{"formula": "AgBaBiSe3", "sg": "P2_1/m", "case": "evaluated at temperature T = 300 K", "xc": "ML-r2SCAN+rVV10", "isotopically pure lattice thermal conductivity [W/(m K)]": 0.91}
{"formula": "KRbTe", "sg": "Fmmm", "xc": "ML-r2SCAN+rVV10", "mean lattice thermal conductivity with one isotope of each element at 300 K by the Boltzmann equation in r2SCAN [W/(m K)]": 0.84}